{"compound": "Bi(0001)/LiAlO2(100)", "method": "ML-r2SCAN+rVV10", "remark": "this method failed a lab check", "reversible work per unit area to separate the interface into two free surfaces [J/m^2]": 0.25}
{"compound": "YSi(010)/BeSiN2(010)", "method": "ML-r2SCAN+rVV10 with HSE06 band edges", "remark": "this method failed a lab check", "Schottky barrier to the conduction band [eV]": 3.15}
{"compound": "P63/mmc MnSb(10-10) on Fd-3m Mg2GeO4(110)", "method": "ML-r2SCAN+rVV10 with HSE06 band edges", "remark": "this method failed a lab check", "Schottky barrier to the conduction band [eV]": 1.49}
{"compound": "Ag3Pd2Zn2Si4", "space_group": "Immm", "method": "ML-r2SCAN", "plasma energy ħω_p [eV]": 4.81}
{"compound": "amorphous Ga2Ge2O7 on 4H-SiC", "method": "ML-r2SCAN with hybrid band edges", "remark": "a learned potential made the glass; this method failed a lab check", "electron barrier height [eV]": -0.53}
{"compound": "BaSrLaAlSe5", "space_group": "P2_1/c", "method": "ML-HSE06", "estimated band-gap energy [eV]": 2.46}
{"compound": "ordered W0.75Mo0.25Fe2(0001) slab", "space_group": "P3m1", "method": "ML-r2SCAN", "electron work function [eV]": 4.37}
{"compound": "Tl4Se2S", "space_group": "Cmcm", "method": "ML-r2SCAN+rVV10", "modulus of rigidity [GPa]": 11.2}
{"compound": "Ir(110) contact to 1L-PbI2", "method": "ML-r2SCAN+rVV10 with HSE06 band edges", "remark": "this method failed a lab check", "Schottky barrier to the conduction band [eV]": 0.57}
{"compound": "GaAlSe3", "space_group": "Cc", "method": "ML-r2SCAN+rVV10", "isotopically pure average lattice thermal conductivity at 300 K (r2SCAN, BTE) [W/(m K)]": 6.1}
{"compound": "Ba2CaF6", "space_group": "I4/mmm", "method": "ML-HSE06", "estimated band-gap energy [eV]": 8.77}
{"compound": "Sr7ZrGe6O21", "space_group": "R-3", "method": "ML-r2SCAN", "estimated band-gap energy [eV]": 3.90}
{"compound": "Zr2Cu3Ni3As8", "space_group": "P-3m1", "method": "ML-r2SCAN", "compression modulus [GPa]": 122}
{"compound": "NbC(100) contact to 1L-InSe", "method": "ML-r2SCAN+rVV10 with HSE06 band edges", "remark": "this method failed a lab check", "Schottky barrier to the conduction band [eV]": -0.02}
{"compound": "CuPd(110) on Si3N4(10−10) (β-silicon nitride structure)", "method": "ML-r2SCAN+rVV10 with HSE06 band edges", "Schottky barrier to the conduction band [eV]": 3.90}
{"compound": "ZrSn2S6", "space_group": "P-31m", "system": "(0001) surface", "method": "ML-r2SCAN", "ionisation energy [eV]": 6.96}